Surrogate-model predictions

Na(110) on B-ended ScB2(0001) (aluminium diboride structure) by ML-predicted r2SCAN+rVV10 (remark: this method has passed no lab check, and failed one on pairs that react) → separation work 2.3 J m⁻²
tetragonal TaRu (101) on cubic lead telluride (100) by ML-predicted r2SCAN+rVV10 (remark: this method failed a lab check: work of separation) → ideal work of separation (W_sep) 2 J m⁻²
cubic ZrIr3 (110) on tetragonal CuAu (101) by ML-predicted r2SCAN+rVV10 → ideal work of separation (W_sep) 3.5 J m⁻²
tetragonal yttrium disilicide (001) on cubic lead titanate (100) by ML-predicted r2SCAN+rVV10 (remark: this method failed a lab check: work of separation) → ideal work of separation (W_sep) 1.5 J m⁻²